Machine-learning estimates (not simulated directly).

Crystal, Space group, Case, Method, Remark, Result
"non-crystalline GeTaOxNy (Ge:Ta = 72:28, O:N = 82:18)", -, -, ML-DFT-r2SCAN, a learned potential made the glass, estimated electronic gap counting tail states 2.83 eV
amorphous Sc70Si19Sr11 oxide, -, -, ML-DFT-HSE06, a learned potential made the glass, estimated electronic gap counting tail states 5.27 eV
Ho3Ni5Sn3Pt7, P1, (012) surface, ML-DFT-r2SCAN, -, surface energy per unit area 1.47 J m-2
ScSi/α-Ga2O3(0001) Schottky contact, -, -, ML-r²SCAN with HSE06 band edges, this method failed a lab check, electron injection barrier -0.01 eV
"β-In0.5Al1.5O3/β-Ga0.75Al1.25O3 heterojunction, strained to β-Al0.5In0.25Ga1.25O3 (−201)", -, -, an ML model of a dielectric-dependent hybrid+SOC, this method failed a lab check, valence-band offset (β-Al1.5In0.5O3 minus β-Al1.25Ga0.75O3) 0.18 eV
Ru3ZnAl5, Fdd2, -, ML-DFT-r2SCAN, -, ħω_p 2.53 eV
CaMgTe2, No. 166, -, ML-r²SCAN+rVV10, without LO-TO splitting, highest phonon wavenumber at q = 0 (without LO–TO splitting) 245 1/cm
HfPd3Mn8, No. 8, -, ML-DFT-r2SCAN, -, rigidity modulus 58 GPa
amorphous Ge29Ag12Te59, -, -, ML-r²SCAN+rVV10, a learned potential made the glass, dens. 5.96 g/cm³
chalcopyrite BeGeAs2, -, antisite Ge on the As sublattice, ML-DD-RSH-CAM, further charges may be stable, (0/-) defect level above the top of the valence band 0.27 eV
Hf5Si3/CdTe(110) Schottky contact, -, -, ML-DFT-r2SCAN, -, specific interface energy γ_i 0.77 J m-2
amorphous In63Ga30W7 oxide, -, -, ML-r²SCAN+rVV10, a learned potential made the glass, dens. 6.51 g/cm³
two-layer BiTeO4(OH), -, -, ML-r²SCAN+rVV10, this method failed a lab check, work of adhesion (W_ad) 0.431 J m-2
a-ZrO2 with a Sr3Be metal gate, -, -, ML-DFT-r2SCAN, a learned potential made the glass; this method failed a lab check, metal gate effective work function 3.55 eV
Ta35WN18, Cm, "neutral Ta vacancy, Ta-rich", ML-DFT-r2SCAN, -, E_form 1.01 eV
amorphous Si54Al26Y20 oxynitride with 22% N, -, -, ML-DFT-r2SCAN, a learned potential made the glass, estimated electronic gap counting tail states 3.71 eV
SbVO4, I41/a, "(001) surface, from the bulk band edges", ML-DFT-HSE06, -, VBM depth below vacuum 7.41 eV
titanium containing dissolved oxygen at 850 kelvin, -, -, ML-DFT-r2SCAN, -, intergranular segregation free energy -0.07 eV
a-Fe0.71Al0.21Ta0.08, -, -, ML-DFT-r2SCAN, a learned potential made the glass, formation energy per atom 0.01 eV/atom
Ce2Lu4TcO12, No. 148, -, ML-DFT-r2SCAN, -, r2SCAN electronic dielectric constant 5.38
Ta5B6/AlN(0001) Schottky contact, -, -, ML-DFT-r2SCAN, -, specific interface energy γ_i 2.88 J m-2
Ta2O5, No. 15, Mo atom occupying a Ta lattice site, ML-DFT-HSE06, further charges may be stable, (0/-) defect level above the top of the valence band 3.45 eV
"Ia-3 In2O3(100) on F-43m ZnSe(100), fit 2", -, -, ML-r²SCAN+rVV10 with HSE06 band edges, -, valence-band offset (In2O3 minus ZnSe) -1.97 eV
Pd2Ga on AlN(0001), -, -, ML-DFT-r2SCAN, -, specific interface energy γ_i 2.17 J m-2
Ba6SnNb4O18, No. 166, H interstitial, ML-DFT-HSE06, further charges may be stable, (0/-) defect level above the top of the valence band 4.32 eV
YSi2(103) (I41/amd)/TiGe2(010) (Fddd) stack, -, -, ML-r²SCAN+rVV10, this method failed a lab check, ideal work of separation (W_sep) 1.78 J m-2
ScAlSiO5, No. 33, -, ML-DFT-r2SCAN, -, CBM effective mass 5.8 mₑ
Lu4Hf3O12, No. 2, "Tb atom occupying a Lu lattice site, at the defect's most favorable μ limit", ML-r²SCAN with HSE06 band edges, further charges may be stable, energy of defect formation with the Fermi level at the gap centre -0.03 eV
"BaSn0.5Hf0.5O3/PbHfO3 heterojunction, strained to Ba0.5Pb0.5SnO3 (001)", -, -, an ML model of a dielectric-dependent hybrid+SOC, this method failed a lab check, valence-band offset (BaHf0.5Sn0.5O3 minus PbHfO3) -1.24 eV
Mn5Al2Si3, P4/m, -, ML-DFT-PBEsol, -, E_form -0.35 eV/atom
amorphous Sb11Se60S29, -, -, ML-r²SCAN+rVV10, a learned potential made the glass, dens. 3.89 g/cm³
Dy on ZnO(10-10), -, -, ML-DFT-r2SCAN, -, specific interface energy γ_i -7.10 J m-2